Neural-network predictions (not calculations):

ML-DD-RSH-CAM gives interstitial H in Ge2TeSe (R3m) (remark: further charges may be stable) a (1-/0) acceptor level above the valence band of 0.00 eV.
ML-HSE06 gives Be substituting for Al (Be(Al)) in Al4GeO8 (C2/m, No. 12) (remark: further charges may be stable) a (1-/0) acceptor level above the valence band of 1.13 eV.
ML-HSE06 predicts that a Se-on-Zn antisite (Se(Zn)) in ordered ZnSe0.25Te0.75 (P-43m, No. 215) (remark: further charges may be stable) has a (1-/0) acceptor level above the valence band of 1.40 eV.
ML-HSE06 gives N substituting for Se (N(Se)) in Ba2B4Se13 (P21/c, No. 14) (remark: further charges may be stable) a (1-/0) acceptor level above the valence band of 0.80 eV.
ML-HSE06 predicts that Mg substituting for Y (Mg(Y)) in BaYAgTe3 (Cmcm, No. 63) (remark: further charges may be stable) has a (1-/0) acceptor level above the valence band of 0.00 eV.
ML-HSE06 predicts that Be substituting for Si (Be(Si)) in diruthenium trisilicide (Ru2Si3) (Pbcn, No. 60) (remark: further charges may be stable) has a (1-/0) acceptor level above the valence band of 0.05 eV.
ML-r2SCAN+rVV10 with HSE06 band edges gives a Cu-on-Au antisite (Cu(Au)) in Cu4Be10AuGa5S20 (I-4, No. 82) (remark: further charges may be stable) a (1-/0) acceptor level above the valence band of 2.18 eV.
ML-DD-RSH-CAM predicts that V on Ti's site in HfTiO4 (P2/c) (remark: further charges may be stable) has a (1-/0) acceptor level above the valence band of 3.05 eV.
ML-r2SCAN with HSE06 band edges gives F substituting for S (F(S)) in BaPd2S4 (P21/m, No. 11) (remark: further charges may be stable) a (1-/0) acceptor level above the valence band of 0.86 eV.
ML-r2SCAN+rVV10 with HSE06 band edges gives a vacant Pd site (Va(Pd)) in palladous nitrate (Pd(NO3)2) (P21/c, No. 14) (remark: further charges may be stable) a (1-/0) acceptor level above the valence band of 0.87 eV.
ML-r2SCAN with HSE06 band edges predicts that a vacant Cs site (Va(Cs)) in CsBi(SeO4)2 (P-1, No. 2) (remark: further charges may be stable) has a (1-/0) acceptor level above the valence band of 1.19 eV.
ML-HSE06 gives Ce on Na's site in Na3SbO3 (I-43m) (remark: further charges may be stable) a (1-/0) acceptor level above the valence band of 3.29 eV.
ML-r2SCAN with HSE06 band edges gives Al substituting for Sb (Al(Sb)) in SbO(AsO4) (P212121, No. 19) (remark: further charges may be stable) a (1-/0) acceptor level above the valence band of 1.75 eV.
ML-HSE06 gives C substituting for P (C(P)) in MgP2 (P4bm, No. 100) (remark: further charges may be stable) a (1-/0) acceptor level above the valence band of 0.98 eV.
ML-HSE06 gives Ni substituting for Sc (Ni(Sc)) in ScAuSn (F-43m, No. 216) (remark: further charges may be stable) a (1-/0) acceptor level above the valence band of 0.03 eV.
ML-DD-RSH-CAM predicts that Mg substituting for Sc (Mg(Sc)) in Sc2TeSe2 (Immm, No. 71) (remark: further charges may be stable) has a (1-/0) acceptor level above the valence band of 0.00 eV.